# A fitted model's guesses for possibly hypothetical materials (not first-principles results)

According to ML-r2SCAN meta-GGA, ThCdP₃Ru [#189] has a phonon-limited resistivity at 300 K of 78 μΩ cm.

According to ML-r2SCAN+rVV10, amorphous Si59Al25B16 oxynitride with 10% N (remark: a learned potential made the glass) has a Young's modulus of 80 GPa.

According to ML-r2SCAN meta-GGA, Cd₂RhNbO₆ (cadmium rhodium niobium oxide) [#147] has a hole mass of 3.5 m_e.

At the ML-r2SCAN+rVV10 with HSE06 band edges level, the BaMgF₄ (010)/Ga₂Te₅ (121) heterojunction shows a valence offset (film less substrate) of -4.91 eV.

According to ML-r2SCAN meta-GGA, a (101) slab of Ir₄SnB (iridium tin boride) [#62] has a work function of 4.87 eV.

According to ML-r2SCAN meta-GGA, 85.7TeO₂–11.4Nb₂O₅–2.9Bi₂O₃ glass (mol%) (remark: a learned potential made the glass) has a static dielectric constant of 26.0.

According to ML-r2SCAN meta-GGA, TmPd₂Ag₃ intermetallic [#123] has a bulk modulus of 115 GPa.

According to an ML model of the study of a defect (r2SCAN+rVV10, against HSE06's band edges, with one trapped carrier's self-interaction removed), I on Te's site in KTbCdTe3 [Cmcm] (remark: further charges may be stable) has a defect's formation energy in mid-gap, under the growth that favours it of 0.75 eV.

At the ML-DFT-LDA level, HfTa2Au [P4/nmm] shows a bulk modulus of 190 GPa.

At the ML-r2SCAN+rVV10 with HSE06 band edges level, monolayer MoSSe (Se side down) on VSe2 (remark: this method failed a lab check) shows an electron barrier of 1.45 eV.

According to an ML model of a dielectric-dependent hybrid + SOC, SrHfₓTi₁₋ₓO₃ (x = 0.5)/BiScₓIn₁₋ₓO₃ (x = 0.25) on Ba₀.₅Pb₀.₅TiO₃(001) (remark: this method failed a lab check) has a hole barrier from the first layer into the second of -1.08 eV.

According to ML-r2SCAN meta-GGA, the neutral Ca vacancy in Ca₃SO₆ [#14] (in the calcium-rich limit) has a defect formation energy of 9.31 eV.

At the ML-HSE06 hybrid DFT level, RbDy3Cr2O8(OH)6 [R-3m] shows an electronic permittivity of 3.14.

At the ML-r2SCAN on a learned potential's paths level, migration of the Ga vacancy in SrTi₂Ga₄ intermetallic [#139] (path: the easiest) shows a migration barrier of 0.71 eV.

At the ML-r2SCAN+rVV10 with HSE06 band edges level, a HfC (100) contact on BaMg₂Bi₂ (0001) (remark: this method failed a lab check) shows an electron barrier of 0.81 eV.

According to ML-r2SCAN+rVV10, Ca(AsF₆)₂ [#156] has a mean electron mass of 0.95 m_e.